crystal; symmetry; case; functional; result
In9Al2Sn; P4/mmm; -; ML-r2SCAN meta-GGA; speed of sound (transverse waves) 1.01 km s⁻¹
orthorhombic CaMg2CO5; #62; T/K = 300; ML-r²SCAN+U; anharmonic linewidth/frequency (heat-capacity-weighted, %) 2.5
AuAgCdF6; P42nm; -; ML-r2SCAN meta-GGA; m* of holes parallel to the (001) plane 5 m_0
ZnSe0.9375Te0.0625/In0.6875Al0.0625Ga0.25As0.375P0.625 on In0.125Ga0.875As(001); -; -; ML-HSE06+SOC; predicted energy gap of the first layer 2.2 eV